Estimated by a model fitted to DFT

When F on O's site next to interstitial Na in α-quartz SiO2 in P3221 is calculated with ML-HSE06 hybrid DFT, the pair binding energy (positive means attraction) for neutral defects is 4.2 eV.

When the (Hf<sub>Ga</sub> + Be<sub>i</sub>) complex in gallium nitride (GaN) is calculated with ML-HSE06 hybrid DFT, the pair binding energy (positive means attraction) for neutral defects is -0.18 eV.

When the (Ca<sub>Hf</sub> + Co<sub>i</sub>) complex in monoclinic hafnium oxide is calculated with ML-predicted HSE06 hybrid DFT, the pair binding energy (positive means attraction) for Ca<sub>Hf</sub><sup>×</sup> + Co<sub>i</sub><sup>••</sup> ⇌ (Ca<sub>Hf</sub>–Co<sub>i</sub>)<sup>••</sup> is 1.1 eV.

When the (Li<sub>Zr</sub> + Zr<sub>Si</sub>) complex in zirconium silicate (ZrSiO<sub>4</sub>) in I4<sub>1</sub>/amd, No. 141 is calculated with ML-HSE06 hybrid DFT, the pair binding energy (positive means attraction) for neutral defects is 1.11 eV.

We ran ML-HSE06 hybrid DFT on the (Al<sub>Ge</sub> + Si<sub>O</sub>) complex in rutile germanium dioxide and found that its pair binding energy (positive means attraction) for Al<sub>Ge</sub>′ + Si<sub>O</sub><sup>••••••</sup> ⇌ (Al<sub>Ge</sub>–Si<sub>O</sub>)<sup>•••••</sup> is 2.93 eV.

We ran ML-estimated HSE06 hybrid DFT on the (Al<sub>Hf</sub> + Re<sub>Hf</sub>) complex in ordered Hf<sub>0.5</sub>Zr<sub>0.5</sub>O<sub>2</sub> in Pc, No. 7 (ordered alloy structure) and found that its pair binding energy (positive means attraction) for neutral defects is 2.96 eV.

When the (Ca<sub>Zn</sub> + V<sub>Zn</sub>) complex in zinc selenide (ZnSe) is calculated with estimated HSE06 hybrid DFT, the pair binding energy (positive means attraction) for Ca<sub>Zn</sub><sup>×</sup> + V<sub>Zn</sub>′ ⇌ (Ca<sub>Zn</sub>–V<sub>Zn</sub>)′ is 0.33 eV.

We ran ML-estimated HSE06 hybrid DFT on the (P<sub>Si</sub> + Te<sub>C</sub>) complex in 4H-silicon carbide in P6<sub>3</sub>mc, No. 186 and found that its pair binding energy (positive means attraction) for E<sub>F</sub> at the CBM is 0.91 eV.

We ran ML-predicted HSE06 hybrid DFT on B on Ga's site next to Na on Ga's site in β-Ga2O3 in C2/m and found that its pair binding energy (positive means attraction) for B<sub>Ga</sub><sup>×</sup> + Na<sub>Ga</sub><sup>•</sup> ⇌ (B<sub>Ga</sub>–Na<sub>Ga</sub>)<sup>•</sup> is 1.07 eV.

We ran surrogate HSE06 hybrid DFT on the (Ga<sub>Si</sub> + O<sub>Ge</sub>) complex in zinc-blende Si<sub>0.5</sub>Ge<sub>0.5</sub> (ordered alloy structure) and found that its pair binding energy (positive means attraction) for neutral defects is 1.51 eV.

We ran ML-predicted HSE06 hybrid DFT on the (Li<sub>B</sub> + N<sub>B</sub>) complex in hexagonal boron nitride and found that its pair binding energy (positive means attraction) for Li<sub>B</sub>′′ + N<sub>B</sub><sup>×</sup> ⇌ (Li<sub>B</sub>–N<sub>B</sub>)′′ is 0.99 eV.

We ran ML-predicted HSE06 hybrid DFT on a complex of Cl replacing N and the vanadium interstitial in aluminum nitride (AlN) and found that its pair binding energy (positive means attraction) for Cl<sub>N</sub><sup>••</sup> + vanadium<sub>i</sub><sup>•••</sup> ⇌ (Cl<sub>N</sub>–vanadium<sub>i</sub>)<sup>•••••</sup> is -2.49 eV.

When Sn on Ca's site next to a vacancy of Ca in CaF2 in Fm-3m is calculated with estimated HSE06 hybrid DFT, the pair binding energy (positive means attraction) for Sn<sub>Ca</sub><sup>••</sup> + V<sub>Ca</sub><sup>×</sup> ⇌ (Sn<sub>Ca</sub>–V<sub>Ca</sub>)<sup>••</sup> is 0.5 eV.

We ran ML-HSE06 hybrid DFT on a complex of the F interstitial and the vanadium interstitial in 2H-tungsten diselenide and found that its pair binding energy (positive means attraction) for E<sub>F</sub> at the VBM is 0.84 eV.

We ran ML-estimated HSE06 hybrid DFT on the (As<sub>Si</sub> + Cr<sub>i</sub>) complex in silicon (Si) and found that its pair binding energy (positive means attraction) for As<sub>Si</sub><sup>•</sup> + Cr<sub>i</sub><sup>×</sup> ⇌ (As<sub>Si</sub>–Cr<sub>i</sub>)<sup>•</sup> is 0.11 eV.

We ran ML-estimated HSE06 hybrid DFT on the (Se<sub>O</sub> + Na<sub>i</sub>) complex in rhombohedral perovskite lanthanum aluminate and found that its pair binding energy (positive means attraction) for E<sub>F</sub> at the VBM is -0.26 eV.

We ran estimated HSE06 hybrid DFT on the (P<sub>Si</sub> + Be<sub>i</sub>) complex in beta-silicon nitride and found that its pair binding energy (positive means attraction) for neutral defects is 2.85 eV.

We ran ML-predicted HSE06 hybrid DFT on the (Mo<sub>Ti</sub> + Nb<sub>Ti</sub>) complex in rutile (titanium dioxide) and found that its pair binding energy (positive means attraction) for E<sub>F</sub> at midgap is -0.01 eV.

We ran ML-predicted HSE06 hybrid DFT on the (As<sub>In</sub> + C<sub>P</sub>) complex in indium phosphide (InP) and found that its pair binding energy (positive means attraction) for As<sub>In</sub><sup>×</sup> + C<sub>P</sub>′ ⇌ (As<sub>In</sub>–C<sub>P</sub>)′ is 0.28 eV.

When the (Ga<sub>Ge</sub> + Fe<sub>i</sub>) complex in germanium (Ge) is calculated with ML-HSE06 hybrid DFT, the pair binding energy (positive means attraction) for E<sub>F</sub> at the CBM is 0.2 eV.

When the (Ga<sub>As</sub> + La<sub>Ga</sub>) complex in gallium arsenide (GaAs) is calculated with surrogate HSE06 hybrid DFT, the pair binding energy (positive means attraction) for Ga<sub>As</sub><sup>•</sup> + La<sub>Ga</sub><sup>×</sup> ⇌ (Ga<sub>As</sub>–La<sub>Ga</sub>)<sup>•</sup> is 0.48 eV.

We ran estimated HSE06 hybrid DFT on the (C<sub>La</sub> + P<sub>O</sub>) complex in A-lanthanum oxide and found that its pair binding energy (positive means attraction) for E<sub>F</sub> at midgap is 2.38 eV.

We ran ML-HSE06 hybrid DFT on the (W<sub>Si</sub> + Cu<sub>i</sub>) complex in hafnon (hafnium silicate) and found that its pair binding energy (positive means attraction) for W<sub>Si</sub><sup>×</sup> + Cu<sub>i</sub>′ ⇌ (W<sub>Si</sub>–Cu<sub>i</sub>)′ is 1.5 eV.

We ran ML-predicted HSE06 hybrid DFT on the (Li<sub>Y</sub> + O<sub>i</sub>) complex in cubic yttrium oxide in Ia-3, No. 206 and found that its pair binding energy (positive means attraction) for Li<sub>Y</sub>′′ + O<sub>i</sub><sup>×</sup> ⇌ (Li<sub>Y</sub>–O<sub>i</sub>)′′ is 0.61 eV.

We ran ML-HSE06 hybrid DFT on Sc on In's site next to Sn on In's site in CuAu-I ordered InGaAs2 in P-4m2 (an ordered alloy) and found that its pair binding energy (positive means attraction) for neutral defects is -0.03 eV.

We ran estimated HSE06 hybrid DFT on the (In<sub>Zn</sub> + K<sub>i</sub>) complex in zinc oxide (ZnO) and found that its pair binding energy (positive means attraction) for neutral defects is -0.48 eV.

We ran ML-estimated HSE06 hybrid DFT on the (C<sub>O</sub> + K<sub>i</sub>) complex in α-alumina in R-3c, No. 167 and found that its pair binding energy (positive means attraction) for C<sub>O</sub><sup>••</sup> + K<sub>i</sub><sup>•</sup> ⇌ (C<sub>O</sub>–K<sub>i</sub>)<sup>•••</sup> is -0.07 eV.

When Cl on Sb's site next to La on Ga's site in zinc-blende GaSb in F-43m is calculated with ML-estimated HSE06 hybrid DFT, the pair binding energy (positive means attraction) for E<sub>F</sub> at midgap is 0.78 eV.

When the (Ga<sub>C</sub> + F<sub>i</sub>) complex in diamond (carbon) is calculated with ML-estimated HSE06 hybrid DFT, the pair binding energy (positive means attraction) for Ga<sub>C</sub><sup>×</sup> + F<sub>i</sub>′ ⇌ (Ga<sub>C</sub>–F<sub>i</sub>)′ is 1.02 eV.

We ran ML-HSE06 hybrid DFT on Be on Sn's site next to Sr on Sn's site in rutile SnO2 in P42/mnm and found that its pair binding energy (positive means attraction) for E<sub>F</sub> at the VBM is 1.55 eV.

When the (Zr<sub>In</sub> + Na<sub>i</sub>) complex in bixbyite indium oxide in Ia-3, No. 206 is calculated with ML-predicted HSE06 hybrid DFT, the pair binding energy (positive means attraction) for Zr<sub>In</sub><sup>•</sup> + Na<sub>i</sub><sup>•</sup> ⇌ (Zr<sub>In</sub>–Na<sub>i</sub>)<sup>••</sup> is -0.33 eV.

When Ga on Mg's site next to interstitial Mn in MgO in Fm-3m is calculated with ML-predicted HSE06 hybrid DFT, the pair binding energy (positive means attraction) for E<sub>F</sub> at the CBM is 0.6 eV.